{"formula": "a-SbTe (atomic ratio Sb:Te = 82:18)", "xc": "ML-r²SCAN+D3", "remark": "a learned potential made the glass", "estimated E_g excluding tail states [eV]": 0.94}
{"formula": "Y6MgIn5", "sg": "Cmmm", "case": "(010) surface", "xc": "ML-DFT (r2SCAN)", "vacuum work function [eV]": 3.62}
{"formula": "Mg2Ga3CrS8", "sg": "R-3m", "xc": "ML-DFT (r2SCAN)", "B_0 [GPa]": 83}
{"formula": "monolayer HfSe2 on Mg(10-10)", "xc": "ML-r²SCAN+rVV10", "unrelaxed work of adhesion [J m⁻²]": 0.64}
{"formula": "Im-3m Fe(111) on F-43m ZnTe(110)", "xc": "ML-r²SCAN+rVV10", "remark": "this method failed a lab check", "W_sep [J m⁻²]": 1.70}
{"formula": "Mo-Tc-Co compound MoTc₆Co", "sg": "P6̄m2, hexagonal", "xc": "ML-DFT (r2SCAN)", "G [GPa]": 124}
{"formula": "KLiMgPo₂", "sg": "I4̄m2, tetragonal", "xc": "ML-r²SCAN+rVV10", "formation energy from the elements [eV/atom]": -1.01}
{"formula": "strontium gallium oxide Sr₃Ga₂O₆", "sg": "R3c, rhombohedral", "xc": "ML-r²SCAN+U", "m_h* [m₀]": 10.0}
{"formula": "La-Ru-In compound La₃RuIn", "sg": "P6₃/mmc, hexagonal", "xc": "ML-DFT (r2SCAN)", "Drude plasma energy ħΩ_p [eV]": 2.33}
{"formula": "Fm-3m LiF(100) on I-42d CuGaSe2(101), fit 2", "xc": "ML-r²SCAN+rVV10", "remark": "this method failed a lab check", "W_sep [J m⁻²]": 0.16}
{"formula": "RbIF₆", "sg": "Fm3̄m, cubic", "xc": "ML-DFT (r2SCAN)", "G [GPa]": 5.8}
{"formula": "Li₇B₄C₄", "sg": "Immm, orthorhombic", "case": "(015) surface", "xc": "ML-DFT (r2SCAN)", "vacuum work function [eV]": 2.61}
{"formula": "CdO", "sg": "P63mc", "case": "(21-30) surface", "xc": "ML-DFT (r2SCAN)", "surface energy [J m⁻²]": 0.94}
{"formula": "LaScP₂Br₂", "sg": "Pnnm, orthorhombic", "case": "(120) surface, from the bulk band edges", "xc": "ML-DFT (r2SCAN)", "E_vac − E_VBM [eV]": 4.64}
{"formula": "LaB₆ on top of AlGaN₂ (101̄0)", "xc": "ML-r²SCAN with HSE06 band edges", "remark": "this method failed a lab check", "Schottky barrier to the conduction band [eV]": 1.59}
{"formula": "calcium niobium oxide Ca₃Nb₂O₈", "sg": "R3̄m, rhombohedral", "case": "(011̄8) surface, from the bulk band edges", "xc": "ML-hybrid DFT (HSE06)", "E_vac − E_VBM [eV]": 7.66}
{"formula": "lanthanum(III) selenide", "sg": "P6₃/mmc, hexagonal", "case": "neutral vacancy on the La sublattice (V_La), La-rich", "xc": "ML-DFT (r2SCAN)", "ΔE_f [eV]": 8.19}
{"formula": "ML PbI₂ in contact with ZrTe₂", "xc": "ML-r²SCAN+rVV10", "unrelaxed work of adhesion [J m⁻²]": 0.20}
{"formula": "Rh2O3(II)-type alumina", "case": "Hf-for-Al substitution (Hf_Al)", "xc": "ML-DD-RSH-CAM", "remark": "further charges may be stable", "acceptor ionization energy (0/-) [eV]": 8.43}
{"formula": "WSi₂ on top of 4H-SiC (0001̄)", "xc": "ML-DFT (r2SCAN)", "energy per unit interface area [J m⁻²]": 2.47}
{"formula": "a-Si₂₃.₆W₆.₃La₁.₆O₆₈.₅", "xc": "ML-r²SCAN+rVV10", "remark": "a learned potential made the glass", "density [g/cm^3]": 3.29}
{"formula": "In₀.₀₆₂₅Ga₀.₉₃₇₅As₀.₅Sb₀.₅–InGaP (37.5% In) heterointerface, pseudomorphic on GaAs(001)", "xc": "ML-HSE06 with spin–orbit coupling", "remark": "this method failed a lab check", "VBO (In₀.₀₆₂₅Ga₀.₉₃₇₅As₀.₅Sb₀.₅ relative to In₀.₃₇₅Ga₀.₆₂₅P) [eV]": 1.11}
{"formula": "SnZn metallic glass (atomic ratio Sn:Zn = 86:14)", "xc": "ML-r²SCAN+rVV10", "remark": "a learned potential made the glass", "density [g/cm^3]": 6.08}
{"formula": "amorphous Al64Ta22Ga14 oxide", "xc": "ML-hybrid DFT (HSE06)", "remark": "a learned potential made the glass", "estimated electronic gap counting tail states [eV]": 5.05}
{"formula": "amorphous SiO₂/HfO₂ gate stack with 50% C–50% Ti oxide dipole layer", "xc": "ML-DFT (r2SCAN)", "remark": "a learned potential made the glass; this method failed a lab check; the HfO2 is largely crystalline", "V_th shift [V]": -0.274}
{"formula": "Li₃AuS₂Br₁₂", "sg": "P1̄, triclinic", "xc": "ML-r²SCAN+rVV10", "G [GPa]": 6.3}
{"formula": "CdCa₃Si₄As₈", "sg": "P4̄, tetragonal", "xc": "ML-r²SCANh", "remark": "without LO-TO splitting", "highest Γ-point phonon frequency [cm^-1]": 426}
{"formula": "CaSmFeTaO₆", "sg": "Pm, monoclinic", "xc": "ML-GW (G0W0 from r²SCAN)", "remark": "4f levels left out", "estimated energy band gap [eV]": 2.28}
{"formula": "bilayer HfTe2", "xc": "ML-r²SCAN+rVV10", "remark": "this method failed a lab check", "work of separation W_sep [J m⁻²]": 0.310}
{"formula": "lanthanum cerium titanium oxide LaCeTiO₅", "sg": "P2₁/m, monoclinic", "xc": "ML-DFT (r2SCAN)", "remark": "without LO-TO splitting", "highest Γ-point phonon frequency [cm^-1]": 757}
{"formula": "Ag2Cd3Al", "sg": "P63/mmc", "xc": "ML-DFT (r2SCAN)", "B_0 [GPa]": 79}
{"formula": "Ir7MoSi16", "sg": "P222", "case": "(311) surface", "xc": "ML-DFT (r2SCAN)", "surface energy [J m⁻²]": 1.67}